Estimates for ideal, clean interfaces

We ran estimated r2SCAN+rVV10 on TiSe2 (0001) (P-3m1) covered by ScPt3 (111) (Pm-3m) and found that its work of separation is 1.36 J/m^2.
We ran estimated r2SCAN+rVV10 on MgAl2C2 (0001) (P-3m1) covered by SnF4 (001) (I4/mmm) and found that its work of separation is 1.23 J/m^2.
We ran estimated r2SCAN+rVV10 on Pnnm OsSb2(101) on Cmce KO(010) and found that its work of separation is 0.87 J/m^2.
We ran estimated r2SCAN+rVV10 on YSi2 (103) (I4_1/amd) covered by CaTi2O4 (001) (Cmcm) and found that its work of separation is 1.73 J/m^2.
When CaGa2As2 (10-14) (R-3m) covered by TiSi2 (010) (Cmcm) is calculated with estimated r2SCAN+rVV10 (remark: this method failed a lab check: work of separation), the work of separation is 1.68 J/m^2.
When TiAl-terminated Ti3AlN (001) (antiperovskite type) covered by Pt (001) is calculated with estimated r2SCAN+rVV10 (remark: this method has passed no lab check, and failed one on pairs that react), the work of separation is 5.35 J/m^2.
We ran estimated r2SCAN+rVV10 on ScPt (110) (Pm-3m) covered by VRh3 (110) (Pm-3m) and found that its work of separation is 3.86 J/m^2.
When Zn (0001) (P6_3/mmc) covered by SiTe2 (0001) (P-3m1) is calculated with estimated r2SCAN+rVV10, the work of separation is 0.64 J/m^2.
When Mg (10-10) (P6_3/mmc) covered by MnIr (110) (P4/mmm) is calculated with estimated r2SCAN+rVV10, the work of separation is 3.07 J/m^2.
We ran estimated r2SCAN+rVV10 on Pbcn AlTaO4(010) on R-3m YOF(0001) and found that its work of separation is 1.33 J/m^2.
When SrCaGe (001) (Pnma) covered by YbHg (100) (Pm-3m) is calculated with estimated r2SCAN+rVV10 (remark: this method failed a lab check: work of separation), the work of separation is 1.41 J/m^2.
When TaC (100) (Fm-3m) covered by MgCu2 (110) (Fd-3m) is calculated with estimated r2SCAN+rVV10, the work of separation is 2.44 J/m^2.
When La2O3 (0001) (A-type sesquioxide type) covered by Sr (001) is calculated with estimated r2SCAN+rVV10 (remark: this method failed a lab check: a work of adhesion's change between two substrates), the work of separation is 0.72 J/m^2.
We ran estimated r2SCAN+rVV10 on HfZrO4 (001) (P-1) [baddeleyite (001)] covered by LaRu2 (110) (Fd-3m) (remark: this method failed a lab check: work of separation) and found that its work of separation is 2.06 J/m^2.
When Zr(0001) on ZrO2(110) (polar orthorhombic hafnia structure) is calculated with estimated r2SCAN+rVV10 (remark: this method failed a lab check: a work of adhesion's change between two substrates), the work of separation is 2.47 J/m^2.
We ran estimated r2SCAN+rVV10 on Cu3TaS4 (110) (P-43m) covered by ScB2 (10-11) (P6/mmm) (remark: this method failed a lab check: work of separation) and found that its work of separation is 1.53 J/m^2.
When Na2S5 (110) (Pnma) covered by GdScO3 (001) (Pnma) is calculated with estimated r2SCAN+rVV10, the work of separation is 1.1 J/m^2.
We ran estimated r2SCAN+rVV10 on Ca (100) (Fm-3m) covered by Lu (0001) (P6_3/mmc) and found that its work of separation is 1.61 J/m^2.
We ran estimated r2SCAN+rVV10 on Nb2O5 (100) (B-type pentoxide type) covered by Y (0001) (remark: this method failed a lab check: a work of adhesion's change between two substrates) and found that its work of separation is 3.79 J/m^2.
When SrAgP (0001) (P6_3/mmc) covered by ErMg (111) (Pm-3m) is calculated with estimated r2SCAN+rVV10 (remark: this method failed a lab check: work of separation), the work of separation is 2.19 J/m^2.
When ZnS (100) (F-43m) covered by Si3Ge (112) (P-4m2) [diamond structure (110)] is calculated with estimated r2SCAN+rVV10, the work of separation is 1.65 J/m^2.
When Pm-3m ZrRu(100) on Pnma BiCuS2(001) is calculated with estimated r2SCAN+rVV10 (remark: this method failed a lab check: work of separation), the work of separation is 3.43 J/m^2.
We ran estimated r2SCAN+rVV10 on Cmce Ga(100) on P4/nmm ZrSiSe(001) and found that its work of separation is 0.47 J/m^2.
When MgAg (100) (Pm-3m) covered by Ni3S2 (10-11) (R32) is calculated with estimated r2SCAN+rVV10, the work of separation is 1.76 J/m^2.